Neither calculated nor measured, every value below is a machine-learned model's estimate of what the named method would find. Some random noise has been added.

The pair binding energy for neutral pair from neutral constituents (energy released on pairing) that ML-estimated HSE06 assigns to the complex formed by a substitutional Re impurity at the Ge site and a substitutional Cd impurity at the Ge site in zinc-blende GeSi (long-range-ordered alloy) is 0.8 eV.
The ML-estimated HSE06 value of the binding energy (positive if they attract) (between neutral defects) for the Sb-Sc pair (Sb_Ge–Sc_Ge) in zinc-blende SiGe (ordered alloy phase) is 1.5 eV.
At the ML-estimated HSE06 level, the pair binding energy (neutral pair from neutral constituents, energy cost of separating the pair) for a nearest-neighbor Cl_Si–Ta_i pair in diamond cubic silicon is about 2.4 eV.
The entry for a substitutional Mg atom paired with a substitutional Sn atom (Mg_Ge–Sn_Ge) in α-germanium records the ML-estimated HSE06 pair binding energy for neutral defects (energy released on pairing) as 0.4 eV.
In the ML-estimated HSE06 description of the dopant-decorated vacancy Al4V in diamond cubic Si (Fd-3m) after capturing an interstitial Al atom (remark: all defects neutral), the incremental interstitial binding energy is 1.99 eV.
Estimated binding energy (positive if they attract) (between neutral defects) for the Co(i)-F(i) associate in zinc-blende SiGe (ordered alloy structure) (ML-estimated HSE06): 0.56 eV.
Estimated binding energy of the complex (neutral defects, positive = bound) for the (Sb_Ge + In_Si) complex in zincblende SiGe (an ordered alloy) (ML-estimated HSE06): 1.7 eV.
We report the ML-estimated HSE06 trapping energy (energy released when the neutral cluster binds one more neutral interstitial) for an extra C atom between lattice sites held at a single Mg4V defect in Si-I as about 1.8 eV.
In this work, the binding energy for neutral pair from neutral constituents (positive means attraction) for Na on Si's site next to Sb on Si's site in zinc-blende SiGe (F-43m, an ordered alloy) at the ML-estimated HSE06 level is 1.4 eV.
The ML-estimated HSE06 data give the E_bind for neutral defects (energy cost of separating the pair) for a S–H defect pair (S(Ge)–H(i)) in Ge as 1.7 eV.
For In on Si's site next to Re on Si's site in diamond cubic Si (Fd-3m), we find the ML-estimated HSE06 pair binding energy (neutral pair from neutral constituents, energy released on pairing) to be about -0.2 eV.
